These calculated values have been blurred a little, so none is exact.

Applied to the (C(O) + Cl(O)) complex in monoclinic Ga2O3, approximate r2SCAN gives the metastable (+1/0) level relative to the valence band maximum as 2.90 eV.
Modelling the (Si(Sc) + v(O)) complex in bixbyite O3Sc2 with approximate r2SCAN, one finds that the metastable (−2/−3) level relative to the valence band maximum is 4.10 eV.
Our approximate HSE06 estimate of the metastable (0/−1) level relative to the valence band maximum for the (Sn(Ga) + v(Ga)) complex in GaInO4Zn (P2/m, No. 10, ordered arrangement of the alloy atoms) is about 0.97 eV.
We report the approximate PBE0 metastable (−1/−2) level relative to the valence band maximum for a P(Si) center in sinoite (N2OSi2) as 5.9 eV.
The approximate r2SCAN data give the metastable (+8/+7) level relative to the valence band maximum for C on O's site next to C on O's site in monoclinic HfO2 (P21/c) (remark: C_O–C_O(+8) may not be converged; the host may rearrange around C_O–C_O(+8); a level of C_O–C_O may be missing) as -0.06 eV.
